Machine-learning estimates, not calculations

* rutile SnO2 in P42/mnm, Be incorporated on the Sn sublattice adjacent to N incorporated on the O sublattice: ML-predicted DFT-HSE06 binding energy Eb for Be_{Sn}[0] + N_{O}[+4] → (Be_{Sn}-N_{O})[+4] (positive = bound) 4.2 eV
* C in Fd-3m, substitutional Si impurity adjacent to the Co interstitial: ML-estimated DFT-HSE06 binding energy Eb for p-type limit, EF = Ev (positive = bound) -0.04 eV